Estimated by a model fitted to DFT

ML-predicted r²SCAN+rVV10 predicts that the orthorhombic Y3TaO7 (010)/tetragonal AgYTe2 (001) interface has a work of interfacial separation of 1.35 J m-2.
ML-predicted r²SCAN+rVV10 predicts that the cubic GaSb (110)/cubic SnTe (110) interface has a work of interfacial separation of 0.77 J m-2.
ML-predicted r²SCAN+rVV10 predicts that the hexagonal Pt2Ge (11-21)/rock-salt InTe (110) interface has a work of interfacial separation of 1.37 J m-2.
ML-predicted r²SCAN+rVV10 gives the kagome CoSn (10-10)/InSe (0001) [P63/mmc] interface (remark: this method failed a lab check: work of separation) a work of interfacial separation of 0.82 J m-2.